Surrogate-model predictions for materials that may not exist (not first-principles results)

Task: estimate the ML-r²SCAN+rVV10 result for amorphous Zn–Mg–In–W–O (35.5 at.% Zn, 5.1 at.% Mg, 3.7 at.% In, 2.3 at.% W and 53.3 at.% O) (remark: a learned potential made the glass).
Answer: energy of formation ΔE_f -1.77 eV per atom

Task: estimate the ML-r²SCAN+rVV10 result for amorphous Na69Si28Ca3 oxide (remark: a learned potential made the glass).
Answer: energy of formation ΔE_f -2.47 eV per atom

Q: What does ML-r²SCAN+rVV10 give for amorphous Zn–Ga–O (31.5 at.% Zn, 14.8 at.% Ga and 53.7 at.% O) (remark: a learned potential made the glass)?
A: The energy of formation ΔE_f is -1.71 eV per atom.

Task: estimate the ML-DFT-r2SCAN result for amorphous ZrNiZn (atomic ratio Zr:Ni:Zn = 84:10:6) (remark: a learned potential made the glass).
Answer: energy of formation ΔE_f -0.01 eV per atom